ML estimates for possibly hypothetical materials (not first-principles results)

Within ML-DFT-r2SCAN, K3LiMo2O8 [P-3m1] is found to have an effective mass of holes of 6.0 m_0. Within ML-DFT-r2SCAN, the (0001) surface plane of ZnSnIrO6 [#163] (from the bulk band edges) is found to have a valence band maximum below the vacuum level of 6.97 eV. Within ML-DFT-r2SCAN, the N–Sb antisite pair in Zn2SbN3 [#36] (charge: 0) is found to have a close anti-site pair energy of 4.86 eV. RbHSiO3 [#5] was studied in ML-DFT-r2SCAN, where its effective mass of holes equals 8.7 m_0. PdGaTeO6 [#15] was studied in ML-DFT-r2SCAN, where its bulk elastic modulus equals 155 GPa. Within ML-DFT-r2SCAN, Y4Te2Se [R-3m] is found to have a ΔE_f of -1.45 eV per atom. amorphous InSbS (atomic ratio In:Sb:S = 19:38:43) was studied in ML-r2SCAN+rVV10 (remark: a learned potential made the glass), where its gravimetric density equals 5.01 g/cc. Within ML-DFT-r2SCAN, Fe-doped Mo at 600 K is found to have a Gibbs free energy of grain boundary segregation of -0.63 eV. Within ML-DFT-r2SCAN, Hf4As3S [#55] is found to have a predicted E_g of 0.00 eV. Within ML-DFT-r2SCAN, the (40-1) surface plane of Lu16O16PoSe7 [#12] is found to have a valence band maximum below the vacuum level of 4.25 eV. K0.5Na0.5Ta0.25Nb0.75O3/Ba0.5Pb0.5Hf0.75Ti0.25O3 (substrate: SrZr0.5Ti0.5O3(001)) was studied in an ML model of a dielectric-dependent hybrid+SOC (remark: this method failed a lab check), where its hole barrier from K0.5Na0.5Ta0.25Nb0.75O3 into Ba0.5Pb0.5Hf0.75Ti0.25O3 equals -0.54 eV. IrTe6Cl3 [#167] was studied in ML-r2SCAN+rVV10, where its CBM effective mass equals 0.58 m_0. Within ML-DFT-r2SCAN, the (131) surface plane of Te5Pb [#65] is found to have an E_surf of 0.16 J/m^2. Within ML-r2SCAN+rVV10, amorphous Bi90C10 at 2.317 g/cm³ (remark: a learned potential made the glass) is found to have a formation energy of 0.16 eV per atom. amorphous Si–Al–O–N (24.9 at.% Si, 11.7 at.% Al, 55.1 at.% O and 8.2 at.% N) was studied in ML-DFT-r2SCAN (remark: a learned potential made the glass), where its predicted E_g (with band tails) equals 4.03 eV. V4O9(OH) [#39] was studied in ML-r2SCAN+U, where its CBM effective mass equals 3.9 m_0. amorphous Si–B–O–N (23.6 at.% Si, 15.7 at.% B, 40.7 at.% O and 20 at.% N) was studied in ML-r2SCAN+rVV10 (remark: a learned potential made the glass), where its formation energy equals -2.12 eV per atom. Within ML-DFT-r2SCAN, Sr5Pu2Ni2H20 [R3m] is found to have an effective mass of holes of 16.0 m_0. K2Cs6Mg7ZnH24 [#148] was studied in ML-DFT-r2SCAN, where its bulk elastic modulus equals 23.5 GPa. In0.125Ga0.875P/AlAs0.25P0.75 on Al0.25Ga0.75As(110) was studied in ML-HSE06+SOC (remark: this method failed a lab check), where its hole barrier from In0.125Ga0.875P into AlAs0.25P0.75 equals 0.44 eV. In0.375Ga0.625As/AlP on AlAs0.8125Sb0.1875(001) was studied in ML-HSE06+SOC (remark: this method failed a lab check), where its hole barrier from In0.375Ga0.625As into AlP equals 0.82 eV. Within ML-DFT-r2SCAN, amorphous CoSiC (atomic ratio Co:Si:C = 72:23:5) (remark: a learned potential made the glass) is found to have a gravimetric density of 7.69 g/cc. The (010) surface plane of BaSrC3 [#12] (from the bulk band edges) was studied in ML-DFT-r2SCAN, where its valence band maximum below the vacuum level equals 2.85 eV. Within ML-HSE06+SOC, InAs/InAlP (In content 75%) (substrate: InP(001)) (remark: this method failed a lab check) is found to have an electron barrier from InAs into In0.75Al0.25P of 0.81 eV.